Estimates, from a fitted model

# ML-estimated H_V [GPa]; ML-estimated enthalpy of formation from the elements [eV atom⁻¹]; ML-estimated shear modulus [GPa]; ML-estimated Debye temperature [kelvin]; ML-estimated total thermal conductivity [W/m·K]
PbCr3: 5.2 0.21 54 305 5.5
BaAg2GeO3Se: 2.84 -1.50 24 232 0.83
Nb2Al0.48Sn0.52Si: 8.5 -0.53 90 434 16.4
GaRu2Gd6: 3.03 -0.38 27 192 3.13
W0.85Rh0.15: 9.8 0.02 140 356 22.2